# Estimates from a network trained on simulations for known or invented materials (not first-principles results)

Sr₂MoGeN (P4/mmm)
functional: ML-r²SCAN
imaginary part of the interband dielectric function at 1.25 eV: 18.3

MgMnSn₂MoO₉ (C2)
functional: ML-HSE06
estimated fundamental gap including spin–orbit effects: 1.73 eV

Ge3Bi2S6 (C2/m)
functional: ML-r2SCAN+rVV10 shifted to the HSE06 gap
photon energy at which the direct absorption coefficient reaches 10 μm⁻¹: 1.83 eV

CrAlO2(OH)2 (Pmn21)
functional: ML-r2SCAN+rVV10
FM stabilisation energy against the most favourable competing order: -13 meV per magnetic atom

Zr2PtO6 (C2)
functional: ML-r2SCAN+U+rVV10
E-modulus: 203 GPa

Nd₂W₄O₁₅ (P-1)
functional: ML-r²SCAN
mdh*: 10.7 m₀

Cs2SiSe2S (C2/m)
functional: ML-r2SCAN+rVV10 shifted to the HSE06 gap
estimated optical absorption onset relative to Eg: 0.388 eV

NaAg₅F₈ (I-4)
functional: ML-r2SCAN+rVV10
imaginary part of the interband dielectric function at 0.5 eV: 7.2

Rb₂BaGeS₄ (I-42m)
functional: ML-r2SCAN+rVV10
mass per unit volume: 3.66 g cm⁻³

YCs2AsSe4 (P2/m)
functional: ML-r²SCAN
bulk modulus divided by modulus of rigidity: 1.77

Ba₂SrMg₂HgO₆ (P-3m1)
functional: ML-r²SCAN
vibrational Helmholtz energy A_vib at 200 K: 31.5 meV per atom

Ge₁₆H₂₁ZnClN (P-1)
functional: ML-r2SCAN+rVV10
mdh*: 2.95 m₀

Ga2SrVO6 (C2/c)
functional: ML-r2SCAN+U
maximum phonon frequency: 844 cm⁻¹

SrCuSn₃ (Cmmm)
functional: ML-r²SCAN
unscreened Drude ħω_p: 4.33 eV

Y₇Te (Cmcm)
functional: ML-r²SCAN
remark: probably metallic, and in good metals electrons carry most of the heat
lower limit of lattice thermal conductivity: 0.493 W/mK

Ti₂ScC (C222₁)
functional: ML-r²SCAN
N(EF): 0.67 per eV per atom